Machine-learning estimates for known or invented materials (not calculations)

an ML model of a dielectric-dependent hybrid + SOC run on Ba0.5Pb0.5Hf0.25Sn0.75O3/KTa0.5Sb0.5O3 heterojunction, pseudomorphic on PrScO3(001) (remark: this method failed a lab check) finished: conduction band offset E_c(second layer) − E_c(first layer) = -0.05 eV
an ML model of a dielectric-dependent hybrid + SOC run on SrHfO3/LaScO3 heterojunction, pseudomorphic on AgSbO3(001) (remark: this method failed a lab check) finished: conduction band offset E_c(second layer) − E_c(first layer) = 0.39 eV
an ML model of a dielectric-dependent hybrid + SOC run on PbTiO3/YInO3 heterojunction, pseudomorphic on SrTiO3(001) (remark: this method failed a lab check) finished: conduction band offset E_c(second layer) − E_c(first layer) = 1.61 eV
an ML model of a dielectric-dependent hybrid + SOC run on β-AlIn0.5Ga0.5O3/β-Al0.5In0.25Ga1.25O3 heterojunction, pseudomorphic on β-Al0.75Ga1.25O3(−201) (remark: this method failed a lab check) finished: conduction band offset E_c(second layer) − E_c(first layer) = 0.03 eV
an ML model of a dielectric-dependent hybrid + SOC run on CaSnO3/KTa0.5Nb0.5O3 heterojunction, pseudomorphic on AgNbO3(001) (remark: this method failed a lab check) finished: conduction band offset E_c(second layer) − E_c(first layer) = -1.12 eV
an ML model of a dielectric-dependent hybrid + SOC run on β-Al1.25In0.25Ga0.5O3/β-Al1.5In0.5O3 heterojunction, pseudomorphic on β-AlIn0.25Ga0.75O3(−201) (remark: this method failed a lab check) finished: conduction band offset E_c(second layer) − E_c(first layer) = 0.24 eV
an ML model of a dielectric-dependent hybrid + SOC run on Y0.5Bi0.5Al0.75Sc0.25O3/CaHfO3 on SrTiO3(001) (remark: this method failed a lab check) finished: conduction band offset E_c(second layer) − E_c(first layer) = 1.45 eV
an ML model of a dielectric-dependent hybrid + SOC run on PbZr0.25Ti0.75O3/KTa0.75Nb0.25O3 heterojunction, pseudomorphic on NdGaO3(001) (remark: this method failed a lab check) finished: conduction band offset E_c(second layer) − E_c(first layer) = -0.08 eV
an ML model of a dielectric-dependent hybrid + SOC run on CaHfO3/BaSnO3 heterojunction, pseudomorphic on SrTiO3(001) (remark: this method failed a lab check) finished: conduction band offset E_c(second layer) − E_c(first layer) = -3.35 eV
an ML model of a dielectric-dependent hybrid + SOC run on AgNbO3/LaAlO3 on Sr0.5Ca0.5Zr0.25Ti0.75O3(001) (remark: this method failed a lab check) finished: conduction band offset E_c(second layer) − E_c(first layer) = 2.46 eV
an ML model of a dielectric-dependent hybrid + SOC run on AgNbO3/Sr0.5Ca0.5Zr0.5Ti0.5O3 heterojunction, pseudomorphic on CaTiO3(001) (remark: this method failed a lab check) finished: conduction band offset E_c(second layer) − E_c(first layer) = 1.45 eV
an ML model of a dielectric-dependent hybrid + SOC run on β-Al0.25In0.5Ga1.25O3/β-Al0.25Ga1.75O3 heterojunction, pseudomorphic on β-Al1.5In0.25Ga0.25O3(001) (remark: this method failed a lab check) finished: conduction band offset E_c(second layer) − E_c(first layer) = 0.47 eV
an ML model of a dielectric-dependent hybrid + SOC run on SrZr0.75Sn0.25O3/PbHf0.75Ti0.25O3 heterojunction, pseudomorphic on BaSnO3(001) (remark: this method failed a lab check) finished: conduction band offset E_c(second layer) − E_c(first layer) = -1.55 eV
an ML model of a dielectric-dependent hybrid + SOC run on Sr0.5Ca0.5Zr0.5Ti0.5O3/SrSnO3 heterojunction, pseudomorphic on SrTiO3(001) (remark: this method failed a lab check) finished: conduction band offset E_c(second layer) − E_c(first layer) = -0.56 eV
an ML model of a dielectric-dependent hybrid + SOC run on Sr0.5Ca0.5ZrO3/LaGa0.25Sc0.75O3 heterojunction, pseudomorphic on SrTiO3(001) (remark: this method failed a lab check) finished: conduction band offset E_c(second layer) − E_c(first layer) = 0.96 eV
an ML model of a dielectric-dependent hybrid + SOC run on BaSnO3/Y0.5Bi0.5ScO3 heterojunction, pseudomorphic on BaSnO3(001) (remark: this method failed a lab check) finished: conduction band offset E_c(second layer) − E_c(first layer) = 2.31 eV